Estimates for ideal, clean interfaces

crystal  theory  remark  work of separation [J/m²]
rock-salt CdO(100) deposited on tetragonal Sr2ZnN2(001)  estimated r2SCAN+rVV10  -  1.06
hcp Os(0001) deposited on tetragonal LaCuOSe(100)  estimated r2SCAN+rVV10  this method failed a lab check: work of separation  1.88